(121)-oriented tetragonal BaCu₄Se₄ surface in I4/m, tetragonal; ML-DFT-r2SCAN; work function Φ: 4.79 eV